Crystal & Space group & Method & Electron mass (along c) [m_e] \\
\hline
Mg$_3$Bi$_2$O$_6$ & C222$_1$ & ML-r2SCAN+rVV10 & 0.84 \\
Ga$_2$SnV$_{12}$S$_{24}$ & Imm2 & ML-r²SCAN & 4.0 \\
GeMnW$_2$O$_6$ & R3 & ML-r2SCAN+U & 4.7 \\
CsKWF$_6$ & P$\bar{3}$1c & ML-r2SCAN+U & 20.0 \\